Machine-learning estimates, not calculations

In (110)/trigonal La$_2$O$_3$ (0001) interface | surrogate r2SCAN+rVV10 (remark: this method failed a lab check: work of separation) | work per unit area to separate the interface into two free surfaces 0.5 J m⁻²
NiS (11-20)/Pt$_2$Si (112) interface | surrogate r2SCAN+rVV10 | work per unit area to separate the interface into two free surfaces 1.7 J m⁻²
NbO (100)/TiCoSb (110) interface | surrogate r2SCAN+rVV10 (remark: this method failed a lab check: work of separation) | work per unit area to separate the interface into two free surfaces 3.1 J m⁻²
Fe$_3$C (110)/Ru (0001) interface | surrogate r2SCAN+rVV10 | work per unit area to separate the interface into two free surfaces 5 J m⁻²
Cr$_2$AlC (0001)/Ag (110) interface | surrogate r2SCAN+rVV10 | work per unit area to separate the interface into two free surfaces 2.7 J m⁻²
hexagonal C (0001)/YGe$_3$ (010) interface | surrogate r2SCAN+rVV10 | work per unit area to separate the interface into two free surfaces 1 J m⁻²
ThTe (111)/PtCoO$_2$ (01-12) interface | surrogate r2SCAN+rVV10 | work per unit area to separate the interface into two free surfaces 3.3 J m⁻²
I4/mmm MoSi2(101) on Pm-3m HoRh(111) | surrogate r2SCAN+rVV10 | work per unit area to separate the interface into two free surfaces 4 J m⁻²